Surrogate-model predictions (not simulated directly).

[ML-r²SCAN+rVV10] Sb2H9C6N2O (space group P-1): average electron effective mass = 1.7 m0
[ML-r²SCAN+rVV10, without spin-orbit coupling, over all directions] Si2Sn3PbO12 (space group P-3): average electron effective mass = 0.4 m0
[ML-r²SCAN+rVV10] SrBi2SnSe6 (space group P-3m1): average electron effective mass = 0.25 m0
[ML-r²SCAN+rVV10] BeInCl3 (space group P63): average electron effective mass = 1.0 m0
[ML-r²SCAN+U+rVV10] Nb6NBr12 (space group P-1): average electron effective mass = 11 m0
[ML-r²SCAN+rVV10] NiPSe4 (space group P-1): average electron effective mass = 1.8 m0
[ML-r²SCAN+rVV10] plumbic chloride (PbCl4) (space group C2/c): average electron effective mass = 0.9 m0
[ML-r²SCAN] HoInO3 (space group Pnma): average electron effective mass = 0.4 m0
[ML-r²SCAN+rVV10] zinc indium selenide (ZnIn2Se4) (space group Pm): average electron effective mass = 0.15 m0
[ML-r²SCAN] titanium tungsten oxide (Ti2WO7) (space group P21/m): average electron effective mass = 1.2 m0
[ML-r²SCAN] CaRh2TeO6 (space group R3): average electron effective mass = 1.9 m0
[ML-r²SCAN+rVV10] As3TlSe6 (space group P21/m): average electron effective mass = 0.3 m0